Surrogate-model predictions

formula, theory, interface separation energy [J/m^2]
R-3m LaCuO2(01-12) on Fm-3m NiO(100), ML-r2SCAN+rVV10, 1.05
β-Mo₂N(001)/hexagonal Ru(101̄0) interface, ML-r2SCAN+rVV10, 4.36